tetragonal vanadium gold beryllium antimonide (VAu5BeSb3) (P4/m) was studied in ML-r2SCAN+rVV10, where its Debye temperature equals 172 K.
cubic thorium rhodium arsenide (ThRhAs) (F-43m) was studied in ML-r2SCAN+rVV10, where its Debye temperature equals 233 K.
Within ML-r2SCAN meta-GGA, tetragonal Y5AsSe4 (I4/m) is found to have a Debye temperature of 314 K.
orthorhombic intermetallic Zr4Ni3Rh (Pmm2) was studied in ML-r2SCAN meta-GGA, where its Debye temperature equals 274 K.
Within ML-r2SCAN meta-GGA, monoclinic intermetallic La3CoGa3 (C2/m) is found to have a Debye temperature of 211 K.
orthorhombic RuTlZrLa3C2 (Fmm2) was studied in ML-r2SCAN meta-GGA, where its Debye temperature equals 242 K.
monoclinic strontium manganese silver carbide (Sr2MnAgC) (P2/m) was studied in ML-r2SCAN meta-GGA, where its Debye temperature equals 255 K.
α-ZrNBr was studied in ML-r2SCAN+rVV10, where its Debye temperature equals 305 K.
Within ML-r2SCAN meta-GGA, NiRu2B2 (P4/mbm) is found to have a Debye temperature of 598 K.
Within ML-r2SCAN+rVV10, In7S10 (R32) is found to have a Debye temperature of 200 K.
rhombohedral TbYSb2Ru2O2 (R3m) was studied in ML-r2SCAN meta-GGA, where its Debye temperature equals 313 K.
Within ML-r2SCAN meta-GGA, orthorhombic intermetallic LuMg2 (Imma) is found to have a Debye temperature of 273 K.
hexagonal V3Mn10N2O (P-62m) was studied in ML-r2SCAN meta-GGA, where its Debye temperature equals 529 K.
Within ML-r2SCAN meta-GGA, triclinic La4Na2P2S5O6 (P1) is found to have a Debye temperature of 317 K.
hexagonal intermetallic ZrAgCd (P6_3/mmc) was studied in ML-r2SCAN meta-GGA, where its Debye temperature equals 258 K.
hexagonal Cu3SiGePt4F3 (P-62m) was studied in ML-r2SCAN meta-GGA, where its Debye temperature equals 204 K.